Rough figures, taken from calculations and perturbed at random

* monoclinic HfO2, complex of a lanthanum-on-hafnium substitution and a tungsten-on-hafnium substitution (La_Hf–W_Hf): approximate HSE transition level ε(0/−) measured from the VBM 3.81 eV
* wurtzite GaN [P63mc], Sc on Ga's site next to Zn on Ga's site: approximate HSE transition level ε(0/−) measured from the VBM 0.53 eV
* monoclinic Ga2O3, complex of a chlorine-on-oxygen substitution and a lithium-on-gallium substitution (Cl_O–Li_Ga): approximate HSE E_bind (neutral pair from neutral constituents, > 0 is attractive) 4.52 eV
* α-Al2O3 [R-3c, #167], complex of a calcium-on-aluminum substitution and hydrogen in an interstitial position (Ca_Al–H_i): approximate HSE E_bind (Ca_Al^+ + H_i^+ -> (Ca_Al–H_i)^2+, > 0 is attractive) 0.13 eV
* 4H-SiC [P6_3mc, #186], complex of a carbon-on-silicon antisite defect and a silicon-site vacancy (C_Si–V_Si): approximate HSE (remark: C_Si–v_Si(+1) can rearrange into a lower defect; C_Si–v_Si can rearrange into a lower defect) transition level ε(+/0) measured down from the CBM 2.99 eV
* AlN [P63mc], Mg migration by the interstitial mechanism, wurtzite, charge +2: approximate r²SCAN E_mig within the (0 0 1) plane 1.75 eV
* Si, complex of tin on a lattice site and hydrogen in an interstitial position (Sn_Si–H_i): approximate HSE transition level ε(+/−) measured from the VBM 0.93 eV
* InGaZnO4 [P2/m], vacancy of Ga next to interstitial H, an ordered alloy: approximate HSE (remark: v_Ga can rearrange into a lower defect) E_bind (V_Ga^3- + H_i^+ -> (V_Ga–H_i)^2-, > 0 is attractive) 2.67 eV